Surrogate-model predictions

P-4m2 AlGaAs2(112) [zincblende (110)] on F-43m AlP(100) | ML-estimated r2SCAN+rVV10 | interface separation energy: 1.49 J/m2
I4/mmm HfH<sub>2</sub> (101) on top of C2/m Ni<sub>3</sub>Sn<sub>4</sub> (001) | ML-estimated r2SCAN+rVV10 | interface separation energy: 2.09 J/m2
RuAl (110) bonded to Zr-ended Zr<sub>2</sub>SnC (0001) (211 MAX type) | ML-estimated r2SCAN+rVV10 (remark: this method has passed no lab check, and failed one on pairs that react) | work of interfacial separation per unit area: 4.54 J/m2
Pm-3m PdCu<sub>3</sub> (110) on top of Pnnm Zr<sub>2</sub>Se (110) | ML-estimated r2SCAN+rVV10 | interface separation energy: 3.48 J/m2
Pb(001) on MoC(10−10) (tungsten carbide structure) | ML-estimated r2SCAN+rVV10 (remark: this method has passed no lab check, and failed one on pairs that react) | work of interfacial separation per unit area: 1.47 J/m2
Pm-3n Nb<sub>3</sub>Pt (110) on top of Im-3m Na (110) | ML-estimated r2SCAN+rVV10 | interface separation energy: 1.73 J/m2
Fm-3m Ni (111) on top of P2<sub>1</sub>3 CoSi (111) | ML-estimated r2SCAN+rVV10 | interface separation energy: 4.06 J/m2
Pm-3m CuAu<sub>3</sub> (100) on top of P4/mbm Mo<sub>3</sub>B<sub>2</sub> (100) | ML-estimated r2SCAN+rVV10 | interface separation energy: 3.77 J/m2
Fd-3m LaMg<sub>2</sub> (111) on top of I4/mcm CuAl<sub>2</sub> (110) | ML-estimated r2SCAN+rVV10 | interface separation energy: 2.28 J/m2
Pm-3n V<sub>3</sub>Ge (110) on top of Cmcm LaRh (010) | ML-estimated r2SCAN+rVV10 | interface separation energy: 2.8 J/m2
Fm-3m CoSi<sub>2</sub> (111) on top of I4/mcm Fe<sub>2</sub>B (101) | ML-estimated r2SCAN+rVV10 | interface separation energy: 3.97 J/m2
P6<sub>3</sub>mc InN (0001)B on top of Cmcm KCuO<sub>2</sub> (110) | ML-estimated r2SCAN+rVV10 | interface separation energy: 1.11 J/m2